| Compound | Symmetry | Theory | Hole effective mass m_p* [m_e] |
|---|---|---|---|
| triclinic TlAlYGdP2S9 | P-1 | ML-r²SCAN+rVV10 | 2.9 |
| triclinic C24H30B2P2O2 | P-1 | ML-r²SCAN+rVV10 | 8 |